Q: What does ML-r2SCAN+rVV10 give for Al2 Sb1 Sn2 Te5 in P6₃mc, #186?
A: The rigidity modulus is 14.0 GPa.

Q: What does ML-r2SCAN meta-GGA give for Sc2HoRh4Zn in R-3m?
A: The rigidity modulus is 57 GPa.

Q: What does ML-r2SCAN meta-GGA give for Co15 Cu2 La2 in R-3m, #166?
A: The rigidity modulus is 47.8 GPa.

Q: What does ML-r2SCAN meta-GGA give for Ag1 Rh1 S4 Sn1 in Imma, #74?
A: The rigidity modulus is 33.2 GPa.